Formula, Symmetry, Method, Elastic constant (C13) [GPa]
Hf₃Zr₃ReNi₄, "P1, No. 1", ML-r²SCAN, 114
CaIn₂S₄, "Imma, No. 74", ML-r²SCAN, 53
Ge5H16N2O11Se2U, P-1, ML-r2SCAN+rVV10, 16
Ca2ScIr4Ge3, P-4m2, ML-r²SCAN, 109
CaSiSb₂, "I4̄2d, No. 122", ML-r2SCAN+rVV10, 33
ScPt₉Al₂, "P4/mmm, No. 123", ML-r²SCAN, 191
Er₂RhSi₃, "P4/nbm, No. 125", ML-r2SCAN+rVV10, 64
CaPd₄P₂, "P4₂/mnm, No. 136", ML-r²SCAN, 118
Bi2Ag, I4/mmm, ML-r²SCAN, 46
Fe6AuAs4, P-6m2, ML-r²SCAN, 76
V₅O₂F₈, "P2₁, No. 4", ML-r2SCAN+U, 98
ZrFe₂Cu, "I4/mmm, No. 139", ML-r²SCAN, 107
Ba₃Ru₃O₈, "P1̄, No. 2", ML-r2SCAN+U, 86
Sc₄Bi₂TeO₁₃, "Fddd, No. 70", ML-r²SCAN, 111
LaCo₃PdC, "P6/mmm, No. 191", ML-r²SCAN, 98
Th₅CoSb₃, "P6₃/mcm, No. 193", ML-r2SCAN+rVV10, 57